Estimates, from a fitted model

# ML-estimated stiffness coefficient C12 [gigapascals]
Mg$_{0.93}$Mn$_{0.07}$H$_2$O$_2$, 44.8
In$_{0.6}$Ge$_{0.4}$, 37.7
Nb$_{1.8}$Cr$_{1.2}$, 148
Co0.2Mn0.8, 85
ScB3P4, 61
Sr$_2$CuFeO$_3$S, 87
Sr9Mo4O17, 73
AlAsS$_4$, 1.39
Sr$_3$Si$_2$O$_7$, 53
MgCdO$_2$, 99
Ce$_{0.43}$La$_{0.57}$, 16.7
Fm-3m Br6PtRb2, 10.2
HoEu2Zn4P5, 32.2
Pd$_{0.05}$Cu$_{0.95}$, 122
W0.8Re0.2, 222
Ge$_3$N$_{3.71}$O$_{0.2024}$S$_{0.0176}$, 123